ML-r2SCAN+rVV10 gives P and Sc on each other's sites in ScP (space group Fm-3m) (charge: 0) an E_f (close antisite pair) of 9.02 eV.
ML-r2SCAN predicts that Ga and Lu on each other's sites in LuGa4 (space group I4/mmm) (charge: 0) has an E_f (close antisite pair) of 2.24 eV.
ML-r2SCAN gives Tb and Sr on each other's sites in SrTb2O4 (space group Pnma) (charge: 0) an E_f (close antisite pair) of 1.63 eV.
ML-r2SCAN gives Ti and Pb on each other's sites in TiAuPb (space group F-43m) (charge: 0) an E_f (close antisite pair) of 1.15 eV.
ML-r2SCAN gives Ta and Pd on each other's sites in TaNiPd2 (space group Fmmm) (charge: 0) an E_f (close antisite pair) of 1.48 eV.
ML-r2SCAN+U gives Y and Zr on each other's sites in YZrO3 (space group Pnma) (charge: 0) an E_f (close antisite pair) of 0.77 eV.
ML-r2SCAN predicts that Ga and La on each other's sites in LaGaO3 (space group R-3c) (charge: 0) has an E_f (close antisite pair) of 5.43 eV.
ML-r2SCAN predicts that Y and Zr on each other's sites in YZr3N4 (space group Cmmm) (charge: 0) has an E_f (close antisite pair) of -0.17 eV.
ML-r2SCAN predicts that Cu and Fe on each other's sites in Cu2FeSi (space group Fm-3m) (charge: 0) has an E_f (close antisite pair) of -0.02 eV.
ML-r2SCAN predicts that Cu and Au on each other's sites in In3GaCu8Au4 (space group Pma2) (charge: 0) has an E_f (close antisite pair) of -0.03 eV.
ML-r2SCAN predicts that K and Pu on each other's sites in K3La2PuSe2S4 (space group R-3) (charge: 0) has an E_f (close antisite pair) of 1.45 eV.
ML-r2SCAN+rVV10 predicts that Bi and In on each other's sites in LaInBi2 (space group P6/mmm) (charge: 0) has an E_f (close antisite pair) of 0.56 eV.